Surrogate-model predictions

ML-r²SCAN+rVV10 run on Fm-3m Pt(111) on P63/mmc NiSb(10-10) finished: work of separation = 2.5 J/m2
ML-r²SCAN+rVV10 run on orthorhombic Ca3Ti2O7(110) with a cubic SmRh(110) overlayer (remark: this method failed a lab check: work of separation) finished: work of separation = 1.5 J/m2
ML-r²SCAN+rVV10 run on R-3m Sb2Te2Se(0001) on R-3c GaBO3(10-14) finished: work of separation = 0.3 J/m2
ML-r²SCAN+rVV10 run on cubic PbSe(100) with a cubic Mo3Ge(100) overlayer (remark: this method failed a lab check: work of separation) finished: work of separation = 1.9 J/m2
ML-r²SCAN+rVV10 run on Fm-3m Pd(110) on P-3m1 AgScSe2(0001) (remark: this method failed a lab check: work of separation) finished: work of separation = 2 J/m2
ML-r²SCAN+rVV10 run on hexagonal Tc(0001) with a cubic Bi2Ir2O7(111) overlayer finished: work of separation = 3.4 J/m2
ML-r²SCAN+rVV10 run on Cr(110)/GaN(10−10) (wurtzite structure) interface (remark: this method failed its lab check) finished: work of separation = 3 J/m2
ML-r²SCAN+rVV10 run on P6422 TaSi2(10-10) on P6/mmm NbB2(0001) finished: work of separation = 4.5 J/m2
ML-r²SCAN+rVV10 run on rhombohedral Ca2AsI(10-11) with a cubic Li(110) overlayer (remark: this method failed a lab check: work of separation) finished: work of separation = 0.6 J/m2
ML-r²SCAN+rVV10 run on P-3m1 Ta2C(01-11) on P6/mmm NbAu2(11-20) finished: work of separation = 3.8 J/m2
ML-r²SCAN+rVV10 run on cubic ZnGa2O4(100) with a cubic ScPd3(110) overlayer (remark: this method failed a lab check: work of separation) finished: work of separation = 3 J/m2
ML-r²SCAN+rVV10 run on tetragonal Mo2B(101) with a hexagonal Hf(0001) overlayer finished: work of separation = 5 J/m2
ML-r²SCAN+rVV10 run on monoclinic Ga4GeO8(001) with a cubic Ti3AlC(100) overlayer (remark: this method failed a lab check: work of separation) finished: work of separation = 2.6 J/m2
ML-r²SCAN+rVV10 run on trigonal La2O3(01-11) with a cubic Dy2O3(110) overlayer finished: work of separation = 1.4 J/m2
ML-r²SCAN+rVV10 run on hexagonal Na3As(10-10) with a hexagonal BN(0001) overlayer finished: work of separation = 0.2 J/m2
ML-r²SCAN+rVV10 run on Co(0001)/NaTaO3(120) (orthorhombic perovskite structure) interface (remark: this method failed a lab check: a work of adhesion's change between two substrates) finished: work of separation = 1.1 J/m2
ML-r²SCAN+rVV10 run on P6/mmm FeSn(20-21) on C2/m BaBiO3(10-1) (remark: this method failed a lab check: work of separation) finished: work of separation = 2.2 J/m2
ML-r²SCAN+rVV10 run on cubic Pb(110) with a cubic HoHg(100) overlayer finished: work of separation = 2 J/m2
ML-r²SCAN+rVV10 run on Pm-3m HoMg(100) on Pnnm CrB4(101) finished: work of separation = 3.7 J/m2
ML-r²SCAN+rVV10 run on orthorhombic KO(111) with a cubic TiIr3(111) overlayer (remark: this method failed a lab check: work of separation) finished: work of separation = 0.6 J/m2
ML-r²SCAN+rVV10 run on cubic LaPt2(110) with a hexagonal MoN(10-11) overlayer finished: work of separation = 3.1 J/m2
ML-r²SCAN+rVV10 run on cubic Ge(111) with a rhombohedral AlF3(01-12) overlayer finished: work of separation = 0.6 J/m2
ML-r²SCAN+rVV10 run on F-43m BeS(100) on P41212 SiO2(001) finished: work of separation = 2.9 J/m2
ML-r²SCAN+rVV10 run on P63/mmc V2AlC(10-10) on P-3m1 BaMg2As2(0001) (remark: this method failed a lab check: work of separation) finished: work of separation = 0.9 J/m2
ML-r²SCAN+rVV10 run on P21/m TaSe3(10-1) on Im-3m Na(110) finished: work of separation = 1.1 J/m2
ML-r²SCAN+rVV10 run on Cu(111) on ReB2(10−10) (rhenium diboride structure) (remark: this method has passed no lab check, and failed one on pairs that react) finished: work of separation = 3.9 J/m2
ML-r²SCAN+rVV10 run on Ibam SiSe2(010) on Fd-3m ZnFe2O4(100) finished: work of separation = 0.8 J/m2
ML-r²SCAN+rVV10 run on P-3m1 TiSe2(0001) on P63/mmc WS2(0001) (remark: this method failed a lab check: work of separation) finished: work of separation = 0.3 J/m2
ML-r²SCAN+rVV10 run on Im-3m Ta(100) on Pnma BaBr2(100) (remark: this method failed a lab check: work of separation) finished: work of separation = 0.7 J/m2
ML-r²SCAN+rVV10 run on orthorhombic KCuO2(110) with a hexagonal GaN(10-10) overlayer finished: work of separation = 1 J/m2
ML-r²SCAN+rVV10 run on Sb(0001)/TiAl-terminated Ti3AlN(111) (antiperovskite structure) interface (remark: this method has passed no lab check, and failed one on pairs that react) finished: work of separation = 1.7 J/m2
ML-r²SCAN+rVV10 run on P-6m2 LiPd(10-11) on C2/m CuAl(10-1) finished: work of separation = 2.7 J/m2